Estimated by a model fitted to DFT

ML-predicted HSE06 predicts that the Cl_Se–Ti_Zn pair in zinc-blende ZnSe (F-43m) has a pair binding energy (positive means attraction) for Cl_Se (q = +1) + Ti_Zn (q = +1) -> (Cl_Se-Ti_Zn) (q = +2) of -0.28 eV.
ML-HSE06 gives the As_C–I_C pair in C (Fd-3m) a pair binding energy (positive means attraction) for As_C (q = +1) + I_C (q = +2) -> (As_C-I_C) (q = +3) of -2.72 eV.
ML-predicted HSE06 predicts that the N_O–Crᵢ pair in rhombohedral AlLaO₃ has a pair binding energy (positive means attraction) for neutral defects of 2.8 eV.
ML-predicted HSE06 predicts that N on O's site next to interstitial Cu in HfZrO4 (Pc) (an ordered alloy) (remark: shallow levels aren't counted) has an E(+/2+) - E_VBM of 1.51 eV.